a-As46Se38Sb16; an ML model of a learned potential; density ρ: 4.71 g/cc
Na3GaAl4O9 in P21/m; ML-hybrid DFT (HSE06); high-frequency dielectric constant: 2.85
KCl(110) (Fm-3m)/WO3(001) (P4/nmm) interface; ML-r2SCAN+rVV10 (remark: this method failed a lab check); work of separation (WoS): 0.23 J m⁻²
a-WO3-SiO2-Al2O3 (20.4 mol% SiO2 and 7.5 mol% Al2O3, balance WO3); ML-r2SCAN+rVV10 (remark: a learned potential made the glass); density ρ: 4.64 g/cc
LaReO4(SO3) in No. 1; ML-r2SCAN+rVV10; modulus of rigidity (G): 24.1 GPa
Mg2Pt3O8 in No. 212; ML-hybrid DFT (HSE06) (remark: without LO-TO splitting); highest Γ-point phonon frequency: 685 cm-1
Rb2MnTeS in Ibam; ML-r2SCAN+rVV10; average electron effective mass: 1.01 m₀
Rh(110)/1L-WSSe (S side down); ML-r2SCAN+rVV10; unrelaxed work of adhesion: 1.63 J m⁻²
Sc2GeSe in No. 123; ML-DFT (r2SCAN); predicted electronic band gap: 0.00 eV
Ti2FePtSb2 in No. 122, Sn at the Sb position; ML-r2SCAN with HSE06 band edges (remark: further charges may be stable); trap level Et − Ev (1-/0): 0.09 eV
YbGa5Sn5Mo in C2/m; ML-r2SCAN+rVV10; modulus of rigidity (G): 33.1 GPa
Zn2CdPb5As2Te2 in No. 115, neutral missing Pb atom, Pb-rich chemical potentials; ML-r2SCAN+rVV10; defect formation enthalpy ΔHf: 0.91 eV
Ba3LaBiS6 in No. 167, (11-20) slab, from the bulk band edges; ML-r2SCAN+rVV10; VBM depth below vacuum: 4.03 eV
Y2Cu6Zn in No. 164; ML-DFT (r2SCAN); heat of formation: -0.17 eV atom⁻¹
YPt8Cu22Zn in No. 123, (111) slab; ML-RPBE; Ead of Cl using RPBE: -1.30 eV
Sb2O5 in No. 12, temperature: 300; ML-DFT (r2SCAN); mean κ_lat at 300 K with no phonon–isotope scattering (r2SCAN phonon BTE): 17.4 W m-1 K-1
UZr2C3 in No. 12; ML-DFT (r2SCAN); predicted electronic band gap: 0.00 eV
Sc7In9O24 in No. 148; ML-hybrid DFT (HSE06); predicted electronic band gap: 4.44 eV
RbScV2O7 in C2; ML-DFT (r2SCAN); average electron effective mass: 3.0 m₀
Sm4Ge3S12 in R3c; ML-DFT (r2SCAN) (remark: 4f levels left out); predicted electronic band gap: 2.40 eV
ordered Mg6GeTe0.125Se0.875N2 in No. 43; ML-DFT (r2SCAN); heat of formation: -0.79 eV atom⁻¹
Zr18ZnMo3Pd5 in I4/mmm; ML-DFT (r2SCAN); bulk modulus: 123 GPa
Al0.625Ga0.375N/In0.25Al0.75N on Al0.6875Ga0.3125N(0001); ML-HSE06 with spin–orbit coupling (remark: this method failed a lab check); conduction band offset ΔEc (positive if lower in Al0.625Ga0.375N): -0.80 eV
amorphous Si52B43Li5 oxide; ML-DFT (r2SCAN) (remark: a learned potential made the glass); static dielectric constant ε0: 3.85
Bi2Te2S in R-3m, (01-18) surface, from the bulk band edges; ML-r2SCAN+rVV10; VBM depth below vacuum: 5.01 eV
Cs4Cd3Te7 in No. 8; ML-r2SCAN+rVV10 (remark: without LO-TO splitting); highest Γ-point phonon frequency: 187 cm-1
amorphous In47Ga29Fe24 oxide; ML-r2SCAN+rVV10 (remark: a learned potential made the glass); Young's modulus E: 108 GPa
Er6Tl2PRu4Pt5 in No. 187, (0001) slab; ML-RPBE; Ead of S using RPBE: -1.78 eV
AlxGa1−xN (x = 0.5625)–InxAl1−xN (x = 0.125) heterointerface, coherently strained to (0001)-oriented In0.125Ga0.875N; ML-HSE06 with spin–orbit coupling (remark: this method failed a lab check); conduction band offset ΔEc (positive if lower in Al0.5625Ga0.4375N): 0.02 eV
β-(AlxGa1−x)2O3 (x = 0.625)–β-Al0.5In0.25Ga1.25O3 heterointerface, coherently strained to (010)-oriented β-Al0.25Ga1.75O3; an ML model of a dielectric-dependent hybrid with spin–orbit coupling (remark: this method failed a lab check); valence band offset ΔEv (positive if lower in β-Al0.5In0.25Ga1.25O3): -0.17 eV
Fr2TlScF6 in No. 225; ML-DFT (r2SCAN); clamped-ion permittivity ε∞ computed with the r2SCAN functional: 2.64
Hf2PdAu6 in No. 127, (211) slab; ML-DFT (r2SCAN); surface energy σ: 1.32 J m⁻²